Values estimated by a neural network for real and hypothetical materials (not simulated directly)

ML-r²SCAN run on intermetallic RhPt₃Cu₂ (space group P2₁/m, No. 11), (001) face finished: work function Φ = 5.4 eV
an ML model of the study of adsorption in HSE06 (starting from r²SCAN+rVV10's structures) run on magnesium palladium antimonide (Mg₂Pd₃Sb₂) (space group R3m, No. 160), (11-20) face finished: HSE06-calculated oxygen adsorption energy ΔE_O = 0.4 eV
ML-r²SCAN run on amorphous Sc53Si47 oxynitride with 24% N (remark: a learned potential made the glass) finished: estimated band gap E_g including band-tail states = 3.3 eV
ML-r²SCAN run on Ni2BiTaO6 (space group R-3), (11-20) surface finished: ionization potential = 5.9 eV